formula  theory  remark  elastic modulus [GPa]
amorphous Ca₄₆Nb₄₁Ir₁₃ (at.%)  ML-r2SCAN  a learned potential made the glass; the modulus is about 15% above a fully relaxed glass's  35.2